Rough figures, taken from calculations and perturbed at random.

Our approximate r²SCAN estimate of the binding energy of the complex (isolated defects minus complex) for Be(Ga)^{0} + F(i)^{+} ⇌ (Be(Ga)-F(i))^{+} for the (Be(Ga) + F(i)) complex in GaN (remark: Be_Ga–F_i(+1) can rearrange into a lower defect; Be_Ga–F_i can rearrange into a lower defect; F_i can rearrange into a lower defect) is 1.4 eV.
The approximate HSE06 functional places the binding energy of the complex (isolated defects minus complex) for La(Hf)^{-} + Ti(Hf)^{-} ⇌ (La(Hf)-Ti(Hf))^{2-} for the (La(Hf) + Ti(Hf)) complex in HfZrO4 (Pc, compositionally ordered alloy) at -0.01 eV.
In the approximate HSE06 description of interstitial F next to interstitial F in diamond cubic Si (Fd-3m), the binding energy of the complex (isolated defects minus complex) for F(i)^{-} + F(i)^{+} ⇌ (F(i)-F(i))^{0} is about 1.71 eV.
Result for Cd on Ga's site next to Mg on Ga's site in zinc-blende GaP (F-43m), approximate HSE06 level, binding energy of the complex (isolated defects minus complex) for Cd(Ga)^{-} + Mg(Ga)^{-} + 2 h⁺ ⇌ (Cd(Ga)-Mg(Ga))^{0}: about 0.24 eV.
This section concerns N on O's site next to a vacancy of In in InGaZnO4 (P2/m, an ordered alloy) (remark: N_O–v_In(+4) may not be converged; N_O(+4) may not be converged; the host may rearrange around v_In(0)), whose binding energy of the complex (isolated defects minus complex) for N(O)^{4+} + Vac(In)^{0} ⇌ (N(O)-Vac(In))^{4+} in approximate PBE0 is 5.34 eV.
